Machine-learning estimates, not calculations

ML-estimated r2SCAN+rVV10 run on cubic AuZn(110)/cubic MgSc2S4(110) junction (remark: this method failed a lab check: work of separation) finished: work of separation (WoS) = 0.9 J/m^2
ML-estimated r2SCAN+rVV10 run on cubic TiTc(110)/cubic YbHg(110) junction finished: work of separation (WoS) = 2.69 J/m^2
ML-estimated r2SCAN+rVV10 run on monoclinic Ni3Sn4(001)/tetragonal BaHfN2(001) junction (remark: this method failed a lab check: work of separation) finished: work of separation (WoS) = 0.89 J/m^2
ML-estimated r2SCAN+rVV10 run on hexagonal V2AlC(0001)/orthorhombic Ag3Sn(100) junction finished: work of separation (WoS) = 3.5 J/m^2
ML-estimated r2SCAN+rVV10 run on cubic TiRu(100)/orthorhombic Ti9Se2(010) junction finished: work of separation (WoS) = 3.93 J/m^2
ML-estimated r2SCAN+rVV10 run on cubic Ir(110)/rhombohedral PrAlO3(11-20) junction (remark: this method failed a lab check: work of separation) finished: work of separation (WoS) = 2.27 J/m^2
ML-estimated r2SCAN+rVV10 run on cubic NiSi2(110)/cubic LiGa(111) junction finished: work of separation (WoS) = 1.25 J/m^2
ML-estimated r2SCAN+rVV10 run on hexagonal MoP(10-10)/tetragonal Mo5Si3(100) junction finished: work of separation (WoS) = 3.53 J/m^2
ML-estimated r2SCAN+rVV10 run on hexagonal Hf(10-11)/tetragonal Y2BiO2(101) junction finished: work of separation (WoS) = 2.4 J/m^2
ML-estimated r2SCAN+rVV10 run on La(111) on ZrO2(210) (polar orthorhombic hafnia structure) (remark: this method failed a lab check: a work of adhesion's change between two substrates) finished: interfacial cleavage energy = 1.83 J/m^2
ML-estimated r2SCAN+rVV10 run on orthorhombic TiB(101)/hexagonal Pd2Si(10-10) junction finished: work of separation (WoS) = 4.02 J/m^2
ML-estimated r2SCAN+rVV10 run on tetragonal Hf5Te4(110)/cubic Pt(110) junction finished: work of separation (WoS) = 3.21 J/m^2
ML-estimated r2SCAN+rVV10 run on Bi(0001) bonded to SrO(110) (rock salt type) (remark: this method failed a lab check: a work of adhesion's change between two substrates) finished: interfacial cleavage energy = 0.62 J/m^2
ML-estimated r2SCAN+rVV10 run on trigonal HfS2(0001)/hexagonal K3Bi(0001) junction finished: work of separation (WoS) = 0.64 J/m^2
ML-estimated r2SCAN+rVV10 run on cubic YPt3(100)/orthorhombic PdP2O6(010) junction (remark: this method failed a lab check: work of separation) finished: work of separation (WoS) = 1.45 J/m^2
ML-estimated r2SCAN+rVV10 run on orthorhombic AlInN2(100) [wurtzite (11-20)]/cubic C(100) junction finished: work of separation (WoS) = 4.42 J/m^2
ML-estimated r2SCAN+rVV10 run on P4/mmm NbRu(110) on Pnma BaI2(100) (remark: this method failed a lab check: work of separation) finished: work of separation (WoS) = 0.87 J/m^2
ML-estimated r2SCAN+rVV10 run on orthorhombic CaAg(010)/orthorhombic BaAg2(112) junction finished: work of separation (WoS) = 1.06 J/m^2
ML-estimated r2SCAN+rVV10 run on tetragonal Pt2Si(112)/orthorhombic NiSi(001) junction finished: work of separation (WoS) = 2.86 J/m^2
ML-estimated r2SCAN+rVV10 run on monoclinic NdSe2(100)/cubic LiBr(100) junction finished: work of separation (WoS) = 0.37 J/m^2
ML-estimated r2SCAN+rVV10 run on trigonal BaZnO2(01-12)/tetragonal ZnSnAs2(100) junction finished: work of separation (WoS) = 1.33 J/m^2
ML-estimated r2SCAN+rVV10 run on P4/mmm TiAl(001) on P-421c Pd4S(110) finished: work of separation (WoS) = 5.37 J/m^2
ML-estimated r2SCAN+rVV10 run on cubic V3Sb(111)/hexagonal MoSe2(0001) junction (remark: this method failed a lab check: work of separation) finished: work of separation (WoS) = 1.23 J/m^2
ML-estimated r2SCAN+rVV10 run on Fm-3m VH2(110) on R-3c LaAlO3(10-14) (remark: this method failed a lab check: work of separation) finished: work of separation (WoS) = 1.64 J/m^2